## MgSe0.25Te0.75/In0.6875Ga0.3125As0.6875Sb0.3125 on InP(001)
ML-HSE06 + SOC results
remark: this method failed a lab check
conduction-band edge of the second layer above that of the first layer: -1.18 eV

## interface of In₀.₈₁₂₅Al₀.₁₈₇₅As₀.₅₆₂₅P₀.₄₃₇₅ with AlAs on a (001) InP substrate
ML-HSE06 + SOC results
remark: this method failed a lab check
conduction-band edge of the second layer above that of the first layer: 0.33 eV

## GaAs0.625Sb0.375/In0.8125Al0.1875As on InP(001)
ML-HSE06 + SOC results
remark: this method failed a lab check
conduction-band edge of the second layer above that of the first layer: -0.27 eV

## interface of In₀.₃₁₂₅Al₀.₆₈₇₅As₀.₃₁₂₅Sb₀.₆₈₇₅ with InₓGa₁₋ₓAs (x = 0.9375) on a (001) GaAs substrate
ML-HSE06 + SOC results
remark: this method failed a lab check
conduction-band edge of the second layer above that of the first layer: -0.68 eV

## interface of Al₀.₈₇₅Ga₀.₁₂₅As₀.₈₇₅P₀.₁₂₅ with AlₓGa₁₋ₓAs (x = 0.8125) on a (001) GaAs substrate
ML-HSE06 + SOC results
remark: this method failed a lab check
conduction-band edge of the second layer above that of the first layer: 0.09 eV

## interface of Zn₀.₆₂₅Mg₀.₃₇₅S₀.₈₇₅Te₀.₁₂₅ with CdₓMg₁₋ₓS (x = 0.125) on a (110) Ge substrate
ML-HSE06 + SOC results
remark: this method failed a lab check
conduction-band edge of the second layer above that of the first layer: 0.21 eV

## interface of InₓAl₁₋ₓP (x = 0.25) with GaAs₁₋ₓPₓ (x = 0.375) on a (001) InP substrate
ML-HSE06 + SOC results
remark: this method failed a lab check
conduction-band edge of the second layer above that of the first layer: -0.03 eV

## interface of In₀.₆₂₅Al₀.₀₆₂₅Ga₀.₃₁₂₅As with CdS₁₋ₓTeₓ (x = 0.125) on a (001) InAs substrate
ML-HSE06 + SOC results
remark: this method failed a lab check
conduction-band edge of the second layer above that of the first layer: 0.30 eV

## Hg0.125Cd0.875S/In0.5Al0.5As on GaSb(001)
ML-HSE06 + SOC results
remark: this method failed a lab check
conduction-band edge of the second layer above that of the first layer: 0.43 eV

## interface of InₓGa₁₋ₓSb (x = 0.0625) with MgSe on a (001) InAs₀.₁₈₇₅P₀.₈₁₂₅ substrate
ML-HSE06 + SOC results
remark: this method failed a lab check
conduction-band edge of the second layer above that of the first layer: 0.19 eV

## interface of CdTe with Zn₀.₂₅Mg₀.₇₅Se₀.₀₆₂₅Te₀.₉₃₇₅ on a (110) ZnTe substrate
ML-HSE06 + SOC results
remark: this method failed a lab check
conduction-band edge of the second layer above that of the first layer: 0.74 eV

## MgS0.5625Se0.4375/ZnSe on Ge(110)
ML-HSE06 + SOC results
remark: this method failed a lab check
conduction-band edge of the second layer above that of the first layer: -0.52 eV

## interface of InAs₁₋ₓPₓ (x = 0.4375) with AlAs₁₋ₓSbₓ (x = 0.9375) on a (001) InAs substrate
ML-HSE06 + SOC results
remark: this method failed a lab check
conduction-band edge of the second layer above that of the first layer: 1.17 eV

## interface of AlₓGa₁₋ₓAs (x = 0.625) with Al₀.₁₂₅Ga₀.₈₇₅As₀.₈₇₅Sb₀.₁₂₅ on a (001) GaAs substrate
ML-HSE06 + SOC results
remark: this method failed a lab check
conduction-band edge of the second layer above that of the first layer: -0.22 eV

## interface of GaAs₀.₅₆₂₅P₀.₁₂₅Sb₀.₃₁₂₅ with InAs₁₋ₓPₓ (x = 0.6875) on a (110) InP substrate
ML-HSE06 + SOC results
remark: this method failed a lab check
conduction-band edge of the second layer above that of the first layer: -0.08 eV

## GaAs/In0.0625Al0.9375As on GaP0.8125Sb0.1875(110)
ML-HSE06 + SOC results
remark: this method failed a lab check
conduction-band edge of the second layer above that of the first layer: -0.27 eV